Estimated by a model fitted to DFT

{"compound": "cubic Fe (100)/cubic ScPd₃ (100) interface", "method": "ML-predicted r²SCAN+rVV10", "ideal work of separation (W_sep) [J m-2]": 4.1}
{"compound": "Ru (0001) on top of LiF (110) (rock salt type)", "method": "ML-predicted r²SCAN+rVV10", "remark": "this method failed a lab check: a work of adhesion's change between two substrates", "separation work [J m-2]": 0.7}
{"compound": "cubic SrS (100)/hexagonal LaSeF (10-10) interface", "method": "ML-predicted r²SCAN+rVV10", "ideal work of separation (W_sep) [J m-2]": 0.7}
{"compound": "orthorhombic PdGe (111)/hexagonal TaB₂ (0001) interface", "method": "ML-predicted r²SCAN+rVV10", "ideal work of separation (W_sep) [J m-2]": 3.9}
{"compound": "hexagonal Zr (0001)/cubic CoAl₂O₄ (111) interface", "method": "ML-predicted r²SCAN+rVV10", "remark": "this method failed a lab check: work of separation", "ideal work of separation (W_sep) [J m-2]": 2.6}
{"compound": "RuAl (110) on top of ZrN (001) (rock salt type)", "method": "ML-predicted r²SCAN+rVV10", "remark": "this method has passed no lab check, and failed one on pairs that react", "separation work [J m-2]": 3}
{"compound": "hexagonal Zr₃Al₃C₅ (0001)/bcc V (110) interface", "method": "ML-predicted r²SCAN+rVV10", "ideal work of separation (W_sep) [J m-2]": 3.4}
{"compound": "Fm-3m PtIn2(110) on I4/mmm Dy2O2Te(102)", "method": "ML-predicted r²SCAN+rVV10", "remark": "this method failed a lab check: work of separation", "ideal work of separation (W_sep) [J m-2]": 0.8}
{"compound": "tetragonal TiH₂ (112)/tetragonal Ta₂B (101) interface", "method": "ML-predicted r²SCAN+rVV10", "ideal work of separation (W_sep) [J m-2]": 3.7}
{"compound": "cubic TiC (100)/rhombohedral MoB₂ (10-14) interface", "method": "ML-predicted r²SCAN+rVV10", "ideal work of separation (W_sep) [J m-2]": 3}
{"compound": "P63/mmc Os(10-11) on P-31m Ta2N(0001)", "method": "ML-predicted r²SCAN+rVV10", "ideal work of separation (W_sep) [J m-2]": 7.3}
{"compound": "tetragonal Tb₂O₂Te (101)/orthorhombic YCuS₂ (001) interface", "method": "ML-predicted r²SCAN+rVV10", "ideal work of separation (W_sep) [J m-2]": 0.9}
{"compound": "perovskite Ti₃AlC (111)/hexagonal La (0001) interface", "method": "ML-predicted r²SCAN+rVV10", "ideal work of separation (W_sep) [J m-2]": 3.2}
{"compound": "tetragonal Zr₂Ni (211)/fcc Al (100) interface", "method": "ML-predicted r²SCAN+rVV10", "ideal work of separation (W_sep) [J m-2]": 3.7}
{"compound": "tetragonal YSi₂ (001)/hexagonal VB₂ (10-11) interface", "method": "ML-predicted r²SCAN+rVV10", "ideal work of separation (W_sep) [J m-2]": 2.5}
{"compound": "orthorhombic Nb₂C (201)/hexagonal Ru (10-11) interface", "method": "ML-predicted r²SCAN+rVV10", "ideal work of separation (W_sep) [J m-2]": 4.8}